Surrogate-model predictions

ML-estimated HSE06 gives the first-neighbour pair formed by one H atom in an interstitial position and Bi at a site normally held by Si in 4H-SiC (remark: shallow levels aren't counted) a transition level above valence band (0/-2) of 2.97 eV.